Within ML-r2SCAN with HSE06 band edges, Li on Mg's site in Mg2V2O7 [P21/c] (remark: further charges may be stable) is found to have a (0/1-) charge transition level above the VBM of 1.17 eV. Ni incorporated on the Al sublattice (Ni_Al) in monoclinic AlInTe3 [Cc] was studied in ML-r2SCAN+rVV10 with HSE06 band edges (remark: further charges may be stable), where its (0/1-) charge transition level above the VBM equals 0.40 eV.